Estimates, from a fitted model

Columns: ML-estimated band gap [eV]; ML-estimated thermal conductivity κ [W/(m K)]
Ta$_{0.92}$Cu$_3$Mo$_{0.08}$Se$_4$ = 2.29 3.39
NaYb$_{0.5}$Tb$_{0.5}$S$_2$ = 2.64 2.14
BaGa$_2$SnSe$_{5.9}$Te$_{0.1}$ = 2.06 0.56
Dy$_2$S$_{1.9}$Mo$_{0.1}$O$_7$ = 3.56 2.72
Ho$_{0.92}$Er$_{0.08}$Ni$_{0.92}$Sb = 0.16 2.49
NdBiW$_2$O$_9$ = 3.30 1.32
Sn$_{0.15}$Pb$_{0.85}$O = 2.15 1.61
InAgW$_2$O$_{7.2}$S$_{0.8}$ = 2.55 1.52
Sc$_6$Te$_{0.85}$Se$_{0.15}$S$_{12}$ (R$\bar{3}$, #148) = 1.70 2.10
Al$_4$CdAs$_4$S = 2.22 7.5
Ni1 O3 P1 = 4.11 6.5
K2Ta14.9Nb0.1O32 = 0.34 2.55
K$_2$AgGa$_3$Se$_6$ = 1.94 0.71
GaAs0.8Bi0.2 = 0.50 6.3
Na$_2$RbTmP$_2$ = 1.43 1.31
BaZnTeO$_5$ = 3.47 2.09
Ba6CoB6N2O21 = 3.05 1.86
Cu$_{1.6}$Zn$_{1.25}$Ge$_{0.49}$Sn$_{0.49}$Se$_4$ = 1.24 2.23
LiGa5Te8 = 1.41 1.96
CsHg$_3$Bi$_2$Cl$_3$ = 1.24 0.94
Na$_2$ZrMoO$_6$ = 3.00 2.50
PbBiO$_{1.98}$S$_{0.02}$Cl = 2.49 0.86
SrZnSeO = 3.07 2.43
Tc$_{0.99}$Re$_{0.01}$O$_2$ (P2$_1$/c, #14) = 0.42 14.8
Bi2LaSe6 (P-62m) = 0.56 0.75
Ba$_{0.4}$Sr$_{0.6}$La$_2$ZnO$_5$ (I4/mcm, #140) = 4.76 1.68
HVBi$_{0.2}$P$_{2.8}$ = 0.52 3.29
Cs$_{0.07}$Rb$_{0.93}$YCdSe$_3$ = 2.52 1.00
Sr$_2$B$_4$H$_2$O$_9$ = 6.35 2.28
LiPrSe$_2$ = 2.39 1.68
InAgSnS$_4$ = 1.57 1.11
PGeCuSe (R3m, #160) = 1.12 4.86